Q: What does ML-r2SCAN+U shifted to the HSE06 gap give for Tc4Cu3P12O36 (space group Cm)?
A: The limiting efficiency of a 0.5-micrometre-thick solar cell based on the direct absorption spectrum is 12.5 %.

Q: What does ML-r2SCAN+rVV10 shifted to the HSE06 gap give for CuLi2Br3 (space group P3m1)?
A: The limiting efficiency of a 0.5-micrometre-thick solar cell based on the direct absorption spectrum is 0.7 %.

Task: estimate the ML-r2SCAN shifted to the HSE06 gap result for Ca2Ta2O7 (space group Fd-3m).
Answer: limiting efficiency of a 0.5-micrometre-thick solar cell based on the direct absorption spectrum 0.4 %

Task: estimate the ML-r2SCAN+rVV10 shifted to the HSE06 gap result for CdSrCa2Sb2O (space group I4mm).
Answer: limiting efficiency of a 0.5-micrometre-thick solar cell based on the direct absorption spectrum 23.4 %

Task: estimate the ML-r2SCAN+rVV10 shifted to the HSE06 gap result for C14H18N2OS (space group P-1).
Answer: limiting efficiency of a 0.5-micrometre-thick solar cell based on the direct absorption spectrum 0.0 %

Q: What does ML-r2SCAN+rVV10 shifted to the HSE06 gap give for PaLiKCl6 (space group P-31c)?
A: The limiting efficiency of a 0.5-micrometre-thick solar cell based on the direct absorption spectrum is 0.0 %.

Q: What does ML-r2SCAN+rVV10 shifted to the HSE06 gap give for CdNa2K2P2 (space group R-3m)?
A: The limiting efficiency of a 0.5-micrometre-thick solar cell based on the direct absorption spectrum is 16.3 %.

Task: estimate the ML-r2SCAN+U shifted to the HSE06 gap result for Bi3Zn5Sb2F25 (space group Cmcm).
Answer: limiting efficiency of a 0.5-micrometre-thick solar cell based on the direct absorption spectrum 0.0 %

Task: estimate the ML-r2SCAN+rVV10 shifted to the HSE06 gap result for Ag2RbBr3 (space group Cmcm).
Answer: limiting efficiency of a 0.5-micrometre-thick solar cell based on the direct absorption spectrum 1.4 %

Q: What does ML-r2SCAN+U+rVV10 shifted to the HSE06 gap give for MgCoBr4 (space group P2/m)?
A: The limiting efficiency of a 0.5-micrometre-thick solar cell based on the direct absorption spectrum is 0.1 %.

Task: estimate the ML-r2SCAN shifted to the HSE06 gap result for Ga3InBaO7 (space group Pnma).
Answer: limiting efficiency of a 0.5-micrometre-thick solar cell based on the direct absorption spectrum 0.0 %

Task: estimate the ML-r2SCAN+rVV10 shifted to the HSE06 gap result for C8H5PdO4 (space group P21/c).
Answer: limiting efficiency of a 0.5-micrometre-thick solar cell based on the direct absorption spectrum 5.8 %

Q: What does ML-r2SCAN shifted to the HSE06 gap give for Ti4SiTeO9 (space group P2)?
A: The limiting efficiency of a 0.5-micrometre-thick solar cell based on the direct absorption spectrum is 18.8 %.

Q: What does ML-r2SCAN shifted to the HSE06 gap give for Tb2Mn(SO4)2(TeO3)2 (space group P-1)?
A: The limiting efficiency of a 0.5-micrometre-thick solar cell based on the direct absorption spectrum is 0.1 %.

Task: estimate the ML-r2SCAN shifted to the HSE06 gap result for In2KRb3I6 (space group Pm).
Answer: limiting efficiency of a 0.5-micrometre-thick solar cell based on the direct absorption spectrum 2.4 %

Q: What does ML-r2SCAN+rVV10 shifted to the HSE06 gap give for I18H28CuN6O10 (space group P-1)?
A: The limiting efficiency of a 0.5-micrometre-thick solar cell based on the direct absorption spectrum is 10.9 %.

Q: What does ML-r2SCAN shifted to the HSE06 gap give for HfPtCa2O6 (space group Fm-3m)?
A: The limiting efficiency of a 0.5-micrometre-thick solar cell based on the direct absorption spectrum is 0.0 %.

Q: What does ML-r2SCAN+rVV10 shifted to the HSE06 gap give for YAg3Cl6 (space group C2/m)?
A: The limiting efficiency of a 0.5-micrometre-thick solar cell based on the direct absorption spectrum is 0.0 %.

Task: estimate the ML-r2SCAN+rVV10 shifted to the HSE06 gap result for C6H14F2InMn2O4 (space group C2/c).
Answer: limiting efficiency of a 0.5-micrometre-thick solar cell based on the direct absorption spectrum 0.0 %

Task: estimate the ML-r2SCAN+rVV10 shifted to the HSE06 gap result for Pa6MgCa2S18 (space group R3).
Answer: limiting efficiency of a 0.5-micrometre-thick solar cell based on the direct absorption spectrum 11.1 %

Task: estimate the ML-r2SCAN shifted to the HSE06 gap result for Cd3HfTi2N6 (space group C2/m).
Answer: limiting efficiency of a 0.5-micrometre-thick solar cell based on the direct absorption spectrum 13.4 %

Task: estimate the ML-r2SCAN shifted to the HSE06 gap result for FrAg(NO3)2 (space group C2/m).
Answer: limiting efficiency of a 0.5-micrometre-thick solar cell based on the direct absorption spectrum 0.0 %

Q: What does ML-r2SCAN shifted to the HSE06 gap give for Ag5BrF4 (space group I4/m)?
A: The limiting efficiency of a 0.5-micrometre-thick solar cell based on the direct absorption spectrum is 8.9 %.

Q: What does ML-r2SCAN shifted to the HSE06 gap give for SnMgRbFr (space group Cm)?
A: The limiting efficiency of a 0.5-micrometre-thick solar cell based on the direct absorption spectrum is 9.5 %.